Estimates for ideal, clean interfaces

Within estimated r2SCAN+rVV10, a Ta(110) (Im-3m)/Ti3Al(10-10) (P6_3/mmc) junction is found to have a work of separation W_sep of 4.3 J/m2.
Within estimated r2SCAN+rVV10, P63/mmc Re(0001) on P4/mmm TiAl(101) is found to have a work of separation W_sep of 5.3 J/m2.
Within estimated r2SCAN+rVV10, a BaBr2(100) (Pnma)/Gd2Ti2O7(100) (Fd-3m) junction is found to have a work of separation W_sep of 0.8 J/m2.
Within estimated r2SCAN+rVV10, Fm-3m Co2MnSi(110) on Pnma Ca3AsN(100) (remark: this method failed a lab check: work of separation) is found to have a work of separation W_sep of 1.4 J/m2.
Fd-3m LaRh2(100) on Pm-3m PaIr3(100) was studied in estimated r2SCAN+rVV10, where its work of separation W_sep equals 3.9 J/m2.
Within estimated r2SCAN+rVV10, a Te3SeO8(001) (P-1)/GaN(100) (F-43m) junction is found to have a work of separation W_sep of 0.9 J/m2.
Within estimated r2SCAN+rVV10, P63/mmc Ta2AlC(0001) on C2/m Nb6C5(11-1) is found to have a work of separation W_sep of 4.2 J/m2.
a MgPd(100) (Pm-3m)/Bi4Te3(01-15) (R-3m) junction was studied in estimated r2SCAN+rVV10 (remark: this method failed a lab check: work of separation), where its work of separation W_sep equals 1.9 J/m2.
Pnma Pt2Ge3(100) on P63/m LaBr3(10-10) was studied in estimated r2SCAN+rVV10 (remark: this method failed a lab check: work of separation), where its work of separation W_sep equals 0.5 J/m2.
Within estimated r2SCAN+rVV10, R-3m CdCl2(0001) on C2/m Lu2Si2O7(010) is found to have a work of separation W_sep of 0.4 J/m2.
Within estimated r2SCAN+rVV10, Pmmn Cu3Sn(001) on Cmcm CrB(111) is found to have a work of separation W_sep of 2.2 J/m2.
Within estimated r2SCAN+rVV10, an IrGe(001) (Pnma)/TiO2(101) (I4_1/amd) junction (remark: this method failed a lab check: work of separation) is found to have a work of separation W_sep of 0.8 J/m2.
a Ba2ZrS4(001) (I4/mmm)/PbTe(100) (Fm-3m) junction was studied in estimated r2SCAN+rVV10, where its work of separation W_sep equals 0.5 J/m2.
a LaB6(111) (Pm-3m)/Cu(100) (Fm-3m) junction was studied in estimated r2SCAN+rVV10, where its work of separation W_sep equals 2.3 J/m2.
Within estimated r2SCAN+rVV10, an Au(111) (Fm-3m)/GaAs(110) (F-43m) junction (remark: this method failed a lab check: work of separation) is found to have a work of separation W_sep of 1.2 J/m2.
an YSi2(10-11) (P6/mmm)/La2Si2O7(011) (P2_1/c) junction was studied in estimated r2SCAN+rVV10 (remark: this method failed a lab check: work of separation), where its work of separation W_sep equals 0.8 J/m2.
Fd-3m LaRu2(110) on Pnma CaZrO3(100) was studied in estimated r2SCAN+rVV10 (remark: this method failed a lab check: work of separation), where its work of separation W_sep equals 2 J/m2.
Within estimated r2SCAN+rVV10, a TaS2(0001) (P6_3/mmc)/Nb2Se9(001) (P-1) junction (remark: this method failed a lab check: work of separation) is found to have a work of separation W_sep of 0.2 J/m2.
a WSi2(001) (I4/mmm)/AgI(100) (F-43m) junction was studied in estimated r2SCAN+rVV10 (remark: this method failed a lab check: work of separation), where its work of separation W_sep equals 0.9 J/m2.
Within estimated r2SCAN+rVV10, the Au(111)/Sb2O3(100) interface (remark: this method failed a lab check: a work of adhesion's change between two substrates) is found to have a work of separation W_sep of 0.6 J/m2.
Within estimated r2SCAN+rVV10, an AgInTe2(001) (I-42d)/BAs(100) (F-43m) junction is found to have a work of separation W_sep of 1.3 J/m2.
a Co(0001) (P6_3/mmc)/NbIr3(111) (Pm-3m) junction was studied in estimated r2SCAN+rVV10, where its work of separation W_sep equals 4.7 J/m2.
Within estimated r2SCAN+rVV10, Pm-3m TiIr3(111) on P4/mmm FePt(101) is found to have a work of separation W_sep of 4.9 J/m2.
a RuB2(001) (Pmmn)/YGe(001) (Cmcm) junction was studied in estimated r2SCAN+rVV10, where its work of separation W_sep equals 2.9 J/m2.
a Pd3S(001) (Cmcm)/Cs2TeCl6(110) (Fm-3m) junction was studied in estimated r2SCAN+rVV10 (remark: this method failed a lab check: work of separation), where its work of separation W_sep equals 0.4 J/m2.
Within estimated r2SCAN+rVV10, a Ni3Sn4(001) (C2/m)/IrO2(110) (P4_2/mnm) junction is found to have a work of separation W_sep of 2.3 J/m2.
a Hf3AlN(001) (Cmcm)/SnO2(101) (P4_2/mnm) junction was studied in estimated r2SCAN+rVV10 (remark: this method failed a lab check: work of separation), where its work of separation W_sep equals 4.6 J/m2.
Within estimated r2SCAN+rVV10, a LaAlO3(01-12) (R-3c)/SrTiO3(100) (Pm-3m) junction is found to have a work of separation W_sep of 2.1 J/m2.
a Pd3S(001) (Cmcm)/TiSi(110) (Pnma) junction was studied in estimated r2SCAN+rVV10, where its work of separation W_sep equals 3.4 J/m2.
a VNi3(001) (I4/mmm)/TaN(11-20) (P-6m2) junction was studied in estimated r2SCAN+rVV10, where its work of separation W_sep equals 4.4 J/m2.
Within estimated r2SCAN+rVV10, a Zn(10-10) (P6_3/mmc)/Co2AlSi2(01-11) (P-3m1) junction is found to have a work of separation W_sep of 2 J/m2.
Within estimated r2SCAN+rVV10, a HfTe3(001) (P2_1/m)/GaSe(0001) (P6_3/mmc) junction (remark: this method failed a lab check: work of separation) is found to have a work of separation W_sep of 0.2 J/m2.